{"compound": "V₆Se₁₁", "space_group": "P-1", "method": "ML-r2SCAN+U+rVV10", "formation energy [eV/atom]": -0.81}
{"compound": "Pd₆Ag₅Al", "space_group": "Cmmm", "method": "ML-r²SCAN", "G [GPa]": 44.4}
{"compound": "Eu₂Nb₃Re₃S₁₁", "space_group": "Pnnm", "method": "ML-r²SCAN", "remark": "without LO-TO splitting", "maximum zone-center phonon frequency (no LO-TO splitting) [1/cm]": 444}
{"compound": "Si₄Sn₃GeW₄", "space_group": "P-3m1", "method": "ML-r²SCAN", "bulk modulus B [GPa]": 150}
{"compound": "TiN(100)/ML phosphorene junction", "method": "ML-r2SCAN+rVV10 with HSE06 band edges", "remark": "this method failed a lab check", "n-SBH [eV]": 0.11}
{"compound": "a-Zr₀.₈₄Ta₀.₁₆O₂.₀₈", "method": "ML-r2SCAN+rVV10", "remark": "a learned potential made the glass", "elastic modulus [GPa]": 133}
{"compound": "Zr₃Nb₆Al₄W₆", "space_group": "Fmmm", "method": "ML-r2SCAN+rVV10", "predicted band-gap energy [eV]": 0.00}
{"compound": "amorphous Au51Ti49", "method": "ML-r²SCAN", "remark": "a learned potential made the glass; the modulus is about 15% above a fully relaxed glass's", "elastic modulus [GPa]": 93}
{"compound": "amorphous GeO₂/Al₂O₃-doped ZrO₂ (13.1 mol% GeO₂ and 9.3 mol% Al₂O₃)", "method": "ML-r2SCAN+rVV10", "remark": "a learned potential made the glass", "formation energy E_f [eV/atom]": -3.36}
{"compound": "Ti₃Fe₃GeAs₂", "space_group": "P-62m", "method": "ML-r²SCAN", "predicted band-gap energy [eV]": 0.00}
{"compound": "PdTe₂/ML BiOCl junction", "method": "ML-r2SCAN+rVV10", "work of separation without relaxation [J/m2]": 0.22}
{"compound": "Sc3AlB", "space_group": "Pm-3m", "method": "ML-GGA-PBEsol", "resistivity ρ at 300 K [micro-ohm cm]": 81}
{"compound": "La₂NiCu₂", "space_group": "Cmcm", "method": "ML-r²SCAN", "predicted band-gap energy [eV]": 0.00}
{"compound": "Cs₈Ca₇Np₄CdS₂₄", "space_group": "C2/m", "method": "ML-r2SCAN+rVV10", "electron effective mass [m_e]": 9.6}
{"compound": "ordered Cd₀.₂₅Zn₀.₇₅Se", "space_group": "P-43m", "system": "(110) slab", "method": "an ML model of the study of adsorption in HSE06+D4 (starting from r2SCAN+rVV10's structures)", "ΔE_S* (HSE06+D4) [eV]": 0.67}
{"compound": "bilayer Ni2PTe2", "method": "ML-r2SCAN+rVV10", "remark": "this method failed a lab check", "interlayer separation energy [J/m2]": 0.361}
{"compound": "Ba₂CdSe₃", "space_group": "Pnma", "system": "(101) slab", "method": "ML-r2SCAN+rVV10", "surface formation energy [J/m2]": 0.61}
{"compound": "Sr₂BaRhO₆", "space_group": "Fm-3m", "method": "ML-r²SCAN", "effective mass (holes) [m_e]": 2.64}
{"compound": "Ca₃SiO(110)/trigonal GeS₂(01-11) interface", "method": "ML-r2SCAN+rVV10 with HSE06 band edges", "valence band step from the substrate to the film [eV]": 2.59}
{"compound": "MgHgTe2", "space_group": "Cm", "system": "Hg on Te's site, in the growth that favours it most", "method": "ML-r2SCAN+rVV10 with HSE06 band edges", "remark": "further charges may be stable", "formation energy for EF in the middle of the band gap [eV]": 1.67}
{"compound": "BaAg₂GeSeS₃", "space_group": "P1", "system": "(101) slab", "method": "ML-r2SCAN+rVV10", "surface formation energy [J/m2]": 0.57}
{"compound": "YCuS₂(100)/SrBr₂(001) interface, fit 2", "method": "ML-r2SCAN+rVV10 with HSE06 band edges", "valence band step from the substrate to the film [eV]": 1.54}
{"compound": "Zr₁₄Fe₂₂Ru₇Pt₅", "space_group": "P6₃/mmc", "system": "(10-10) slab", "method": "ML-GGA-PBEsol", "work function [eV]": 4.00}
{"compound": "Y(0001)/YVO₄(110) (zircon type) stack", "method": "ML-r2SCAN+rVV10", "remark": "this method failed a lab check", "work of separation (WoS) [J/m2]": 2.41}